ML estimates for real and hypothetical materials.

## Ba2YCl7 in P21/c
ML-r2SCAN+rVV10 results
volume per atom: 27.7 Å³ per atom